crystal & method & remark & predicted Tauc band gap [eV] \\
\hline
amorphous Zr43Ga37Ag20 & ML-r²SCAN with HSE06's shift & a learned potential made the glass; this method failed a lab check & 2.35 \\
a-Ga33La13Te38Se16 & ML-r²SCAN with HSE06's shift & a learned potential made the glass; this method failed a lab check & 1.38 \\
a-Hf0.6Zr0.26Si0.14O0.58N0.947 & ML-r²SCAN with HSE06's shift & a learned potential made the glass; this method failed a lab check & 3.10 \\
a-(Ta2O5)0.392(Al2O3)0.208(HfO2)0.4 & ML-r²SCAN with HSE06's shift & a learned potential made the glass; this method failed a lab check & 4.87 \\